Crystal & Theory & Remark & Formation energy E$_{f}$ [eV per atom] \\
\hline
melt-quenched amorphous Ge-Te-S (38 at.% Te and 22 at.% S, balance Ge) & ML-r2SCAN+rVV10 & a learned potential made the glass & -0.05 \\
amorphous Al72La16Si12 oxide & ML-r2SCAN+rVV10 & a learned potential made the glass & -3.30 \\
a-Co-Fe-Y-Ta (13 at.% Fe, 10 at.% Y and 8 at.% Ta, balance Co) & ML-DFT (r2SCAN) & a learned potential made the glass & 0.04 \\
melt-quenched amorphous tungsten lanthanum oxide (La/(W+La) = 0.28) & ML-r2SCAN+rVV10 & a learned potential made the glass & -2.64 \\
amorphous Bi78Te22 oxide & ML-r2SCAN+rVV10 & a learned potential made the glass & -1.27 \\
amorphous P64Si36 oxynitride with 22% N & ML-r2SCAN+rVV10 & a learned potential made the glass & -2.15 \\
amorphous In53Ge20Ga14Sn13 oxide & ML-r2SCAN+rVV10 & a learned potential made the glass & -1.80 \\
amorphous In63Se29Te8 & ML-r2SCAN+rVV10 & a learned potential made the glass & -0.30 \\